Q: What does ML-r2SCAN+rVV10 give for Cu3Te18PdRh4 (space group Immm)?
A: The stiffness coefficient c33 is 108 GPa.

Q: What does ML-r2SCAN+rVV10 shifted to the HSE06 gap give for Cs6CdHAuCl6 (space group Immm)?
A: The ideal PCE at 0.5 μm absorber thickness (direct transitions only) is 0.0 %.